Machine-learning estimates for materials that may not exist (not calculations)

Formula	Method	Remark	Result
R-3m RbLaO2(10-14)/Cmcm Ta3N5(110) heterojunction	ML-r2SCAN+rVV10 with HSE06 band edges	-	valence band offset ΔEv (positive if lower in Ta3N5) -1.44 eV
I4_1/a CaMoO4(001)/F-43m InSb(110) heterojunction	ML-r2SCAN+rVV10 with HSE06 band edges	-	valence band offset ΔEv (positive if lower in InSb) -4.04 eV
R-3m RbHoO2(10-14)/Pca2_1 HfO2(110) heterojunction	ML-r2SCAN+rVV10 with HSE06 band edges	4f levels left out	valence band offset ΔEv (positive if lower in HfO2) 0.16 eV
I4/mmm Ca2ZnN2(001)/Fd-3m Si(110) heterojunction	ML-r2SCAN+rVV10 with HSE06 band edges	-	valence band offset ΔEv (positive if lower in Si) 0.17 eV
Fm-3m Li2O(111)/Fm-3m SrF2(110) heterojunction	ML-r2SCAN+rVV10 with HSE06 band edges	-	valence band offset ΔEv (positive if lower in SrF2) 3.86 eV
Fm-3m K2SiF6(111)/R-3m Sb2Te3(0001) heterojunction	ML-r2SCAN+rVV10 with HSE06 band edges	-	valence band offset ΔEv (positive if lower in Sb2Te3) -5.13 eV
I-42d CuAlTe2(001)/R-3m TlBiS2(10-14) heterojunction, coincidence cell 2	ML-r2SCAN+rVV10 with HSE06 band edges	-	valence band offset ΔEv (positive if lower in TlBiS2) -0.66 eV
F-43m AlP(110)/R-3m CdCN2(01-12) heterojunction, coincidence cell 2	ML-r2SCAN+rVV10 with HSE06 band edges	-	valence band offset ΔEv (positive if lower in CdCN2) 0.89 eV
P4/mmm K2PdCl4(100)/Cm InGa3N4(010) [wurtzite (11-20)] heterojunction	ML-r2SCAN+rVV10 with HSE06 band edges	-	valence band offset ΔEv (positive if lower in InGa3N4) -1.39 eV
I4/mmm Ba2ZnN2(001)/Fm-3m SrF2(111) heterojunction	ML-r2SCAN+rVV10 with HSE06 band edges	-	valence band offset ΔEv (positive if lower in SrF2) 6.98 eV
Ibam SiSe2(010)/Pa-3 SrN2O6(110) heterojunction	ML-r2SCAN+rVV10 with HSE06 band edges	-	valence band offset ΔEv (positive if lower in SrN2O6) 3.00 eV
Fm-3m Li2O(111)/P4_12_12 TeO2(110) heterojunction	ML-r2SCAN+rVV10 with HSE06 band edges	-	valence band offset ΔEv (positive if lower in TeO2) 0.32 eV
P2/c InTaO4(110)/Fd-3m Ge(110) heterojunction, coincidence cell 2	ML-r2SCAN+rVV10 with HSE06 band edges	-	valence band offset ΔEv (positive if lower in Ge) -3.88 eV
F-43m ScNiSb(110)/F-43m DyNiSb(110) heterojunction	ML-r2SCAN+rVV10 with HSE06 band edges	4f levels left out	valence band offset ΔEv (positive if lower in DyNiSb) 0.17 eV
R-3c Ga2O3(0001) on P-1 CaGe2O5(10-1)	ML-r2SCAN+rVV10 with HSE06 band edges	-	valence band offset ΔEv (positive if lower in CaGe2O5) -0.20 eV
P6_3/mmc LaSeF(10-14)/Pn-3m Cu2O(110) heterojunction	ML-r2SCAN+rVV10 with HSE06 band edges	-	valence band offset ΔEv (positive if lower in Cu2O) -0.57 eV
P4/nmm PrSF(001)/I-42d CuGaS2(101) heterojunction, coincidence cell 2	ML-r2SCAN+rVV10 with HSE06 band edges	4f levels left out	valence band offset ΔEv (positive if lower in CuGaS2) -1.28 eV
F-43m AlSb(110)/P4_2/mnm FeGa3(001) heterojunction	ML-r2SCAN+rVV10 with HSE06 band edges	-	valence band offset ΔEv (positive if lower in FeGa3) 0.00 eV
I4_1/amd ZrSiO4(110)/Pn-3m SiC2N4(110) heterojunction	ML-r2SCAN+rVV10 with HSE06 band edges	-	valence band offset ΔEv (positive if lower in SiC2N4) -1.64 eV
Cmce Ba2PdF6(100)/P4_2/mnm SnO2(100) heterojunction	ML-r2SCAN+rVV10 with HSE06 band edges	-	valence band offset ΔEv (positive if lower in SnO2) 0.21 eV
R-3m Sr3V2O8(0001)/Pmc2_1 AlGaN2(100) [wurtzite (11-20)] heterojunction	ML-r2SCAN+rVV10 with HSE06 band edges	-	valence band offset ΔEv (positive if lower in AlGaN2) -2.26 eV
Imma Zn2SnO4(001) [spinel (100)]/P6_3/mmc GaSe(0001) heterojunction	ML-r2SCAN+rVV10 with HSE06 band edges	-	valence band offset ΔEv (positive if lower in GaSe) -0.83 eV
Pnma GeS(100) on F-43m InSb(110)	ML-r2SCAN+rVV10 with HSE06 band edges	-	valence band offset ΔEv (positive if lower in InSb) -0.43 eV
Fm-3m ZrO2(110)/P3_121 Te(10-10) heterojunction	ML-r2SCAN+rVV10 with HSE06 band edges	-	valence band offset ΔEv (positive if lower in Te) -2.34 eV
P-3m1 SrMg2Sb2(10-11)/Cmc2_1 Bi2GeO5(110) heterojunction	ML-r2SCAN+rVV10 with HSE06 band edges	-	valence band offset ΔEv (positive if lower in Bi2GeO5) 3.11 eV
Fm-3m HfO2(111)/Cc BiScO3(010) heterojunction	ML-r2SCAN+rVV10 with HSE06 band edges	-	valence band offset ΔEv (positive if lower in BiScO3) -0.34 eV
Pnma BaBr2(100)/F-43m SiGe(110) heterojunction	ML-r2SCAN+rVV10 with HSE06 band edges	-	valence band offset ΔEv (positive if lower in SiGe) -3.16 eV
F-43m BeTe(110)/P-31m BaSb2O6(10-12) heterojunction	ML-r2SCAN+rVV10 with HSE06 band edges	-	valence band offset ΔEv (positive if lower in BaSb2O6) 3.92 eV
F-43m AlP(110)/R-3m KErTe2(10-14) heterojunction	ML-r2SCAN+rVV10 with HSE06 band edges	4f levels left out	valence band offset ΔEv (positive if lower in KErTe2) -0.84 eV
Fm-3m YN(100)/Cmc2_1 SrBi2Ta2O9(100) heterojunction	ML-r2SCAN+rVV10 with HSE06 band edges	-	valence band offset ΔEv (positive if lower in SrBi2Ta2O9) 2.02 eV
P6_3/mmc MoS2(0001)/R-3c LaAlO3(10-14) heterojunction	ML-r2SCAN+rVV10 with HSE06 band edges	-	valence band offset ΔEv (positive if lower in LaAlO3) 1.88 eV
C2/c PrNbO4(110)/P6_3/mmc MoSe2(0001) heterojunction	ML-r2SCAN+rVV10 with HSE06 band edges	4f levels left out	valence band offset ΔEv (positive if lower in MoSe2) -0.81 eV